Crystal & Functional & Remark & Electron barrier [eV] \\
\hline
a-Nb$_{0.9}$Al$_{0.1}$O$_{2.4}$–tungsten disulfide monolayer interface & ML-r2SCAN with hybrid band edges & a learned potential made the glass; this method failed a lab check & -0.02 \\
a-Ti$_{0.8}$Y$_{0.2}$O$_{1.9}$–indium phosphide interface & ML-r2SCAN with hybrid band edges & a learned potential made the glass; this method failed a lab check & 1.40 \\
amorphous Lu2S3 on GaN & ML-r2SCAN with hybrid band edges & a learned potential made the glass; this method failed a lab check & 1.01 \\
a-Hf$_{0.9}$Ba$_{0.1}$O$_{1.9}$–4H-SiC interface & ML-r2SCAN with hybrid band edges & a learned potential made the glass; this method failed a lab check & 0.84 \\
a-Si$_{0.7}$Y$_{0.3}$O$_{1.13}$N$_{0.48}$–gallium nitride interface & ML-r2SCAN with hybrid band edges & a learned potential made the glass; this method failed a lab check & 2.64 \\
a-Hf$_{0.7}$Sm$_{0.3}$O$_{1.85}$–gallium nitride interface & ML-r2SCAN with hybrid band edges & a learned potential made the glass; this method failed a lab check; 4f levels left out & 1.76 \\
a-Sr$_{0.8}$Ta$_{0.2}$O$_{1.11}$N$_{0.12}$–4H-SiC interface & ML-r2SCAN with hybrid band edges & a learned potential made the glass; this method failed a lab check & -0.42 \\
a-B$_{0.8}$Mg$_{0.2}$O$_{1.4}$–gallium nitride interface & ML-r2SCAN with hybrid band edges & a learned potential made the glass; this method failed a lab check & 4.16 \\
a-CaGeO$_3$–indium phosphide interface & ML-r2SCAN with hybrid band edges & a learned potential made the glass; this method failed a lab check & 1.90 \\
amorphous La0.8Ga0.2O1.5 on GaN & ML-r2SCAN with hybrid band edges & a learned potential made the glass; this method failed a lab check & 1.65 \\
a-Y$_{0.7}$Ge$_{0.3}$O$_{1.65}$–Si$_3$Ge interface & ML-r2SCAN with hybrid band edges & a learned potential made the glass; this method failed a lab check & 1.68 \\
amorphous SnO2 on SiGe & ML-r2SCAN with hybrid band edges & a learned potential made the glass; this method failed a lab check & -1.25 \\